Estimated by a model fitted to DFT

monoclinic HfO2, Ba_Hf–Te_O; ML-estimated HSE06 (remark: shallow levels aren't counted); transition level above valence band (+4/+2) 1.47 eV
ceria (CeO2) in Fm-3m, Hf on Ce's site next to Zr on Ce's site; ML-predicted HSE06 (remark: shallow levels aren't counted); transition level above valence band (+1/0) 0.79 eV
wurtzite GaN, Te_N–C_i; estimated HSE06 (remark: shallow levels aren't counted); transition level above valence band (+2/+1) 1.27 eV
corundum (Al2O3), I_O–Co_i; surrogate HSE06 (remark: shallow levels aren't counted); transition level above valence band (+2/+1) 6.1 eV
3C-SiC in F-43m, cubic, F_C–F_i; ML-estimated HSE06 (remark: shallow levels aren't counted); transition level above valence band (+2/+1) 1.93 eV
monoclinic ZrO2, B_Zr–Hf_Zr; estimated HSE06 (remark: shallow levels aren't counted); transition level above valence band (+1/0) 0.69 eV
hexagonal BN, N_B–Sc_B; ML-HSE06 (remark: shallow levels aren't counted); transition level above valence band (0/-1) 4.42 eV
hexagonal La2O3, Al_La–Mo_La; ML-estimated HSE06 (remark: shallow levels aren't counted); transition level above valence band (-3/-4) 5.13 eV
α-quartz SiO2, C_O–V_Si; ML-estimated HSE06 (remark: shallow levels aren't counted); transition level above valence band (0/-1) 4.58 eV